Estimated by a model fitted to DFT

ML-r2SCAN+rVV10 predicts that Fm-3m LaSe(100) on Fm-3m NaCl(100) (remark: this method failed a lab check: work of separation) has a work of separation W_sep of 0.34 J/m².
ML-r2SCAN+rVV10 predicts that the Fm-3m HfN(100)/Im-3m Ta(110) interface has a work of separation W_sep of 3.01 J/m².
ML-r2SCAN+rVV10 predicts that Ni2B(101) covered by Sb(0001) (remark: this method has passed no lab check, and failed one on pairs that react) has a work of separation W_sep of 1.93 J/m².
ML-r2SCAN+rVV10 predicts that the Fm-3m LaMg3(111)/F-43m Li2AgSb(110) interface (remark: this method failed a lab check: work of separation) has a work of separation W_sep of 1.4 J/m².